At the ML-r2SCAN, quasi-harmonic to first order level, YZrGa6O6F13 [Pnna] shows a mean linear thermal expansion coefficient at 300 K from r2SCAN of 9.2 ppm/°C.

At the ML-DFT (r2SCAN) level, the AlGaAs2(110)–V2C interface shows an areal energy density of the interface of 1.60 J/m².